Learned estimates of DFT results for known or invented materials (not calculations)

With ML-r²SCAN, we obtain for As2 F6 La6 P1 (space group Cmmm) a Pugh ratio (K/G) of 2.13.